ML-r²SCAN+rVV10 with HSE06 band edges gives a ZrS(001)/Ba3TiS5(001) Schottky contact (remark: this method failed a lab check) an n-type barrier height of 0.46 eV.

ML-r²SCAN, quasi-harmonic to first order predicts that RuSi3 [P1, #1] has a mean linear thermal expansion coefficient at room temperature from r2SCAN of 5.9 ×10⁻⁶ K⁻¹.

ML-r2SCAN meta-GGA gives amorphous germanium scandium lanthanum oxide (Ge0.53Sc0.32La0.15O1.765) (remark: a learned potential made the glass) a predicted energy gap including band tails of 3.89 eV.

ML-r²SCAN+U gives KCrPuO6 [P-3m1] a m_h of 5.5 mₑ.

ML-r2SCAN meta-GGA predicts that Al3Cr8S8O8 [Cm, #8] (remark: without LO-TO splitting) has a highest Γ-point phonon frequency of 693 cm^-1.

ML-r2SCAN meta-GGA predicts that La2S3 [P21/m] has an optical dielectric constant of 6.22.

ML-HSE06 + spin-orbit coupling predicts that the In0.375Ga0.625As/Al0.625Ga0.375As0.875Sb0.125 interface, (001) orientation, at the in-plane lattice constant of GaAs (remark: this method failed a lab check) has a CBM of Al0.625Ga0.375As0.875Sb0.125 relative to In0.375Ga0.625As of 0.60 eV.

ML-r²SCAN+rVV10 with HSE06 band edges predicts that an Au(111)/Y2SiO5(11-1) Schottky contact (remark: this method failed a lab check) has an n-type barrier height of 3.61 eV.

ML-r2SCAN meta-GGA predicts that TiRhSn [Ima2, #46] has a plasma energy of 1.19 eV.

ML-GW (G0W0@r²SCAN) gives B2WO6 [Pbcn] a predicted VBM–CBM gap of 5.00 eV.

ML-HSE06 hybrid DFT predicts that amorphous SiAlON (32.1 at.% Si, 5.2 at.% Al, 43.9 at.% O and 18.8 at.% N) (remark: a learned potential made the glass) has a predicted energy gap including band tails of 4.86 eV.

ML-HSE06 hybrid DFT predicts that the (101) surface of K2NaInF6 [Ibam] (from the bulk band edges) has a valence band maximum below the vacuum level of 8.35 eV.